Surrogate-model predictions

hexagonal moly disulfide (MoS₂) in P6₃/mmc, #194, Wᵢ migration, bulk 2H, charge state +1 / surrogate r²SCAN / migration barrier 1.28 eV
wurtzite gallium mononitride, Mn-S pair (Mn_Ga–S_N) / estimated HSE / pair binding energy (neutral pair from neutral constituents, positive means attraction) 2.45 eV
cubic scandium sesquioxide in Ia3̄, #206, Ag-Sn pair (Ag_Sc–Sn_Sc) / ML-estimated HSE / pair binding energy (Ag_Sc⁻² + Sn_Sc⁺¹ → (Ag_Sc-Sn_Sc)⁻¹, positive means attraction) 0.63 eV
β-gallium sesquioxide in C2/m, #12, O-Ta pair (O_Ga–Ta_Ga) / ML-predicted HSE (remark: shallow levels aren't counted) / trap level Et − Ev (0/+1) 3.18 eV
monoclinic zirconium(IV) oxide (ZrO₂) in P2₁/c, #14, Moᵢ migration, monoclinic, charge state +6 / ML-predicted HSE / migration barrier 2.18 eV
alpha-quartz silicon(IV) oxide, Cu-F pair (Cuᵢ–Fᵢ) / surrogate HSE / pair binding energy (neutral pair from neutral constituents, positive means attraction) 5.87 eV
4H-carborundum, Au-Cu pair (Au_Si–Cuᵢ) / surrogate HSE / pair binding energy (Fermi level at the conduction band minimum, positive means attraction) 1.3 eV
orthorhombic hafnium(IV) oxide (HfO₂) in Pca2₁, #29, Lu-Si pair (Lu_Hf–Si_Hf) / surrogate HSE (remark: shallow levels aren't counted) / trap depth Ec − Et (+1/+2) 5.66 eV
diamond cubic elemental silicon in Fd3̄m, #227, H-C pair (H_Si–Cᵢ) / ML-HSE / pair binding energy (neutral pair from neutral constituents, positive means attraction) 3.14 eV
bixbyite diindium trioxide, La-S pair (La_In–S_O) / ML-HSE / pair binding energy (La_In⁰ + S_O⁺⁶ → (La_In-S_O)⁺⁶, positive means attraction) 0.31 eV
cubic boron monoarsenide (BAs) in F4̄3m, #216, v_B-mediated Zr_B diffusion, zinc-blende, charge state +1 / surrogate HSE / migration barrier 4.3 eV
2H-tungsten(IV) selenide, Be-K pair (Be_W–K_W) / surrogate HSE (remark: shallow levels aren't counted) / trap level Et − Ev (0/+1) 0.21 eV